Q: What does ML-r2SCAN meta-GGA give for Y<sub>5</sub>CdSe<sub>4</sub> (space group I4/m, no. 87)?
A: The estimated bandgap energy is 0.00 eV.

Q: What does ML-r2SCAN meta-GGA give for ZrVNiH6Ir (space group I-42m)?
A: The estimated bandgap energy is 0.00 eV.

Q: What does ML-r2SCAN meta-GGA give for MnPd<sub>4</sub>Al<sub>3</sub> (space group R-3m, no. 166)?
A: The estimated bandgap energy is 0.00 eV.

Task: estimate the ML-r2SCAN meta-GGA result for BaSrLa<sub>3</sub>In<sub>3</sub>Au<sub>5</sub> (space group R3m, no. 160).
Answer: estimated bandgap energy 0.00 eV

Task: estimate the ML-r2SCAN meta-GGA result for Mg16Sc6In18Sn3Pd2 (space group R-3m).
Answer: estimated bandgap energy 0.00 eV

Q: What does ML-r2SCAN meta-GGA give for MgIrTlH<sub>6</sub> (space group P312, no. 149)?
A: The estimated bandgap energy is 2.04 eV.

Q: What does ML-r2SCANh give for Dy<sub>3</sub>NSe<sub>3</sub> (space group Pnma, no. 62) (remark: 4f levels left out)?
A: The estimated bandgap energy is 2.20 eV.

Q: What does ML-r2SCAN meta-GGA give for RhHS (space group P-6m2)?
A: The estimated bandgap energy is 0.00 eV.

Task: estimate the ML-r2SCAN meta-GGA result for RbPt<sub>2</sub>Ga<sub>2</sub> (space group P4/nmm, no. 129).
Answer: estimated bandgap energy 0.00 eV

Q: What does ML-r2SCAN meta-GGA give for La4As3S (space group Cmmm)?
A: The estimated bandgap energy is 0.00 eV.

Task: estimate the ML-r2SCAN meta-GGA result for V<sub>13</sub>NiGe<sub>4</sub>Rh<sub>10</sub> (space group P6<sub>3</sub>/mmc, no. 194).
Answer: estimated bandgap energy 0.00 eV

Task: estimate the ML-r2SCAN meta-GGA result for Sr2PtP3 (space group Fmmm).
Answer: estimated bandgap energy 0.00 eV